Estimated by a model fitted to DFT

Pbcn Rh2O3(010) on P-3m1 CaMg2Sb2(10-11) was studied in ML-r2SCAN+rVV10, where its ideal work of separation equals 1.8 J m-2.
Within ML-r2SCAN+rVV10, TiRu(100)/Li(100) is found to have an ideal work of separation of 2.6 J m-2.
Nb2GaC(0001)/PtSb(10-10) was studied in ML-r2SCAN+rVV10, where its ideal work of separation equals 3.3 J m-2.
Within ML-r2SCAN+rVV10, Fm-3m CeO2(110) on R-3c NdAlO3(10-14) is found to have an ideal work of separation of 1.7 J m-2.
Within ML-r2SCAN+rVV10, Zn(0001)/Ge(111) (remark: this method failed a lab check: work of separation) is found to have an ideal work of separation of 1.4 J m-2.
YMg(100)/Ti(0001) was studied in ML-r2SCAN+rVV10, where its ideal work of separation equals 2.8 J m-2.
Within ML-r2SCAN+rVV10, ScS(100)/GaSb(110) (remark: this method failed a lab check: work of separation) is found to have an ideal work of separation of 0.7 J m-2.
TaO2(110)/MgO(100) was studied in ML-r2SCAN+rVV10 (remark: this method failed a lab check: work of separation), where its ideal work of separation equals 0.6 J m-2.
Within ML-r2SCAN+rVV10, the Ir(111)–Al-terminated aluminium diboride-type AlB2(0001) interface (remark: this method has passed no lab check, and failed one on pairs that react) is found to have an ideal work of separation of 5.1 J m-2.
the Ga(010)–Ti-terminated 211 MAX-type Ti2GaC(0001) interface was studied in ML-r2SCAN+rVV10 (remark: this method has passed no lab check, and failed one on pairs that react), where its ideal work of separation equals 3.8 J m-2.
Within ML-r2SCAN+rVV10, Cu(110)/NaScO2(10-14) (remark: this method failed a lab check: work of separation) is found to have an ideal work of separation of 0.8 J m-2.
Within ML-r2SCAN+rVV10, YPt2(110)/WSi2(101) is found to have an ideal work of separation of 3.4 J m-2.